Please note that all values here are machine-learned estimates of the indicated method's results, not actual calculations or measurements. Some random noise has been added.

Note on a chlorine-on-tellurium substitution adjacent to a hafnium-on-cadmium substitution (ClTe–HfCd) in cubic CdTe: Eb (positive if bound) for neutral pair from neutral constituents with surrogate HSE is 0.3 eV.
Here the minimum segregation energy (interface minus semiconductor interior, at the most favourable site) for a substitutional As atom at the buried interface of Os-covered Si(110) (remark: an idealized interface) is given by surrogate r²SCAN as about -0.7 eV.
Surrogate r²SCAN puts the interfacial work of separation for the K(110)/Ti-terminated Ti₂AlN(0001) interface after the addition of Si at 2.17 monolayer coverage (remark: not checked against measurements) at 0.89 J/m².
Result for a substitutional Se atom sitting between the TaB₂ (AlB2 type) film and the Si(110) surface (remark: an idealized interface), surrogate r²SCAN level, bulk-to-interface transfer energy (dopant energy at the best interface site minus that in the semiconductor): -3.33 eV.
Note that the surrogate r²SCAN relaxed separation work (lower of the values for leaving the impurity on the film or on the substrate) for an interface holding a sheet density of 8.4e14 C atoms per cm² between TiN(001) and RuSi(110) (remark: not checked against measurements) is about 1.7 J/m².
With exchange and correlation described by surrogate HSE, the interstitial detachment energy (cost of moving the added interstitial far from the cluster, all species neutral) for the defect in diamond-cubic Ge (Fd-3m) made by adding one Na atom in an interstitial position to a complex of one vacancy and four Sn on adjoining lattice sites is 0.7 eV.
Method: surrogate HSE; property: complex binding energy (neutral pair from neutral constituents, positive means attraction); structure: Pd incorporated on the Cd sublattice neighboring the Pt interstitial in cubic cadmium(II) telluride; value: 1.48 eV.
The surrogate r²SCAN data give the bulk-to-interface segregation energy for the In-on-Si substitution where YGe meets Si(110) (remark: an idealized interface) as -1.2 eV.
Using surrogate HSE, we find that the binding energy E_b (neutral defects, isolated defects minus complex) for a nearest-neighbor Bi_O–H_i pair in B1 MgO is about 5.22 eV.
Here the association energy (> 0 is attractive) for neutral pair from neutral constituents for antimony replacing silicon adjacent to an oxygen self-interstitial (Sb$_\text{Si}$–O$_\text{i}$) in alpha-quartz O$_{2}$Si is given by surrogate HSE as 4.7 eV.
Q: What is the surrogate r²SCAN+rVV10 relaxed separation work for TiSi(210) coated with Sn(100), with S at a coverage of 1/4 ML at the boundary (remark: this method has passed no lab check, and failed one on pairs that react)? A: about 0.9 J/m².
Based on surrogate HSE, the binding energy (positive if they attract) (between neutral defects) for the Cd-vacancy pair (Cd_Hf–V_O) in m-hafnium oxide is estimated at 5.8 eV.
Surrogate r²SCAN puts the dopant segregation energy for the Ni interstitial in the interfacial region of TiN (rock salt)/Si(110) (remark: an idealized interface) at about -2.1 eV.
Note on a complex of oxygen replacing nitrogen and oxygen replacing nitrogen in β-silicon nitride: E_bind for neutral defects (positive = bound) with surrogate HSE is 1.2 eV.
The surrogate r²SCAN prediction for the work of adhesion (energy per area to part the interface into relaxed surfaces, leaving the impurity where the energy is lower) of a layer of Al(001) on a substrate of MgO(001) with Si at an areal density of 5.1 nm^-2 sandwiched between them (remark: not checked against measurements) is 0.34 J/m².
For the relaxed separation work for Cr(110) deposited over N at 0.17 monolayer coverage on TiB(101) (remark: this method has passed no lab check, and failed one on pairs that react), the surrogate r²SCAN+rVV10 value is 3.2 J/m².
This section concerns a substitutional strontium atom paired with a substitutional bromine atom in α-Ge, whose binding energy of the complex for neutral pair from neutral constituents (positive means attraction) in surrogate HSE is 3.5 eV.
At the surrogate HSE level, the interstitial trapping energy for a vacancy decorated with three P on adjacent substitutional sites in Ge after capturing a single Li interstitial (remark: all defects neutral) is 2.6 eV.
